Values estimated by a neural network for real and hypothetical materials (not calculations).

Zn/AlGaN$_2$ (000-1) Schottky junction; ML-DFT-r2SCAN; interface energy 1.44 J m-2
monoclinic Cr1 Rh1 Te4 (space group P2/m); ML-r2SCAN+rVV10; shear modulus G 16.9 GPa